{"formula": "V3ScC2", "sg": "P63/mmc", "xc": "ML-r2SCAN", "Debye temperature of the mean phonon frequency [K]": 706}
{"formula": "InSnF4", "sg": "P2/m", "xc": "ML-r²SCAN+U", "Debye temperature of the mean phonon frequency [K]": 375}
{"formula": "BiOI", "sg": "P4/nmm", "xc": "ML-r²SCAN+rVV10", "Debye temperature of the mean phonon frequency [K]": 333}
{"formula": "WCo2", "sg": "P63/mmc", "xc": "ML-r2SCAN", "Debye temperature of the mean phonon frequency [K]": 360}